Estimates, from a fitted model

Columns: ML-estimated thermal conductivity [W/(m K)]; ML-estimated bulk modulus [GPa]; ML-estimated formation enthalpy [eV per atom]
Ca0.74Sr0.26F2 4.14 78 -4.23
Ba5Au2O8 1.88 87 -2.17
Li8GeTe6 1.43 23.6 -0.92
NaCl0.7F0.3 4.70 30.4 -2.34
ordered Mg2Si0.25Sn0.75 3.84 44.9 -0.26
Yb0.99Nd0.01PO4 5.3 146 -3.26
BeCu2MnS4 3.61 89 -0.67
LiY0.2Lu0.8F4 3.81 85 -4.03
hexagonal SrCdSb (P6_3/mmc) 1.55 39.1 -0.74
PtC 25.4 234 0.29
KAg2Cl3 0.395 24.9 -1.17
Pb0.3Sn0.7S 0.59 37.6 -0.52
Cd0.97SZn0.03 9.0 61 -0.79
KCa3Ag3AsF15 0.75 53 -2.82
Sc2CuO4 7.1 161 -2.99
VRh1.8O0.2 (Fd-3m) 10.4 245 -0.50